Output of a DFT surrogate for possibly hypothetical materials (not first-principles results)

When LaTiPd$_2$Ga in I$\bar{4}$m2 is calculated with ML-r²SCAN, the resistivity times mean free path along worst axis is 36.3 ×10⁻¹⁶ Ω m².
We ran ML-r²SCAN on BaLaHf$_2$ in Amm2 and found that its resistivity times mean free path along worst axis is 52 ×10⁻¹⁶ Ω m².
When Sr$_2$PtCu$_3$Nb$_4$ in P$\bar{4}$m2 is calculated with ML-r²SCAN, the resistivity times mean free path along worst axis is 55 ×10⁻¹⁶ Ω m².
We ran ML-r²SCAN on Rb$_2$BaNa$_2$Bi in I4/mmm and found that its resistivity times mean free path along worst axis is 186 ×10⁻¹⁶ Ω m².
We ran ML-r²SCAN on Pt3Ir2 in R-3c and found that its resistivity times mean free path along worst axis is 6.6 ×10⁻¹⁶ Ω m².
When W$_3$Zn$_{10}$ in Fmm2 is calculated with ML-r²SCAN, the resistivity times mean free path along worst axis is 30.9 ×10⁻¹⁶ Ω m².
When SrPdMn$_4$ in Pmma is calculated with ML-r²SCAN, the resistivity times mean free path along worst axis is 60 ×10⁻¹⁶ Ω m².
We ran ML-r²SCAN on Ba3Ir2Ga3 in Cmcm and found that its resistivity times mean free path along worst axis is 55 ×10⁻¹⁶ Ω m².